These notes report only estimates from a machine-learned model of what the named methods would give, not calculations or measurements. Some random noise has been added.

For the relaxed work of separation (cost per unit area of detaching the film, with the impurity on the more favourable face) of the Ni(111)/α-silicon nitride-type Si3N4(0001) interface after the addition of 2/3 ML of N (remark: this method failed its lab check), estimated r2SCAN+rVV10 yields 2.3 J/m².
With estimated r2SCAN+rVV10, the relaxed work of separation (cost per unit area of detaching the film, with the impurity on the more favourable face) for the Au(001)/Fe2P-type Pd2Si(11-21) junction incorporating 1/2 ML of N (remark: this method has passed no lab check, and failed one on pairs that react) is 1.3 J/m2.
For reference, the estimated r2SCAN+rVV10 relaxed separation work (lower of the values for leaving the impurity on the film or on the substrate) for the W(110)/WSi2(101) (molybdenum disilicide structure) boundary decorated with C impurities at 2.5e14 cm⁻² (remark: this method has passed no lab check, and failed one on pairs that react) is about 4.2 J/m².
Note on the Cu3Au(111)/IrO2(110) (rutile structure) boundary decorated with 10.8 atoms/nm² of S (remark: not checked against measurements): relaxed separation work with estimated r2SCAN is 0.6 J/m².
System: Pd(001) on YOF(0001) (rhombohedral oxyfluoride structure) with H impurities at 1.3e15 cm⁻² trapped beneath the film (remark: this method failed a lab check: a work of adhesion's change between two substrates); functional: estimated r2SCAN+rVV10; work of separation (relaxed, with the impurity staying on whichever surface gives the lower energy): about 0.4 J/m².
Question: For a film of Al3Sc(111) on CaF2(111) (fluorite structure) with O impurities at 2.2e14 cm⁻² at the interface (remark: not checked against measurements), what is the relaxed work of separation (cost per unit area of detaching the film, with the impurity on the more favourable face) in estimated r2SCAN? Answer: 0.5 J/m2.
This section concerns Ta-ended TaN(0001) (tungsten carbide structure) coated with Ni(111), with an amount of Al equivalent to 0.15 ML at the boundary (remark: not checked against measurements), whose relaxed work of separation (impurity left on the energetically preferred surface) in estimated r2SCAN is 5.5 J/m².
